P63/mmc AgAlO2(10-10) on Pnma Ni2Si(001) / ML-r2SCAN+rVV10 (remark: this method failed a lab check) / separation work: 1.74 J/m^2
potassium dysprosium bismuth sulfide K₄Dy₃BiS₈ (R3̄m, No. 166), (0001) surface plane / ML-r2SCAN (remark: 4f levels left out) / IP: 2.24 eV